Machine-learning estimates for materials that may not exist.

ML-r2SCAN meta-GGA gives Zn2FeNi6Ag3 (P-43m, no. 215) a DFT+SOC formation energy of 0.1 eV per atom. ML-r²SCAN+rVV10 gives Mn2InTiTe5 (P-1, no. 2) a DFT+SOC formation energy of -0.5 eV per atom.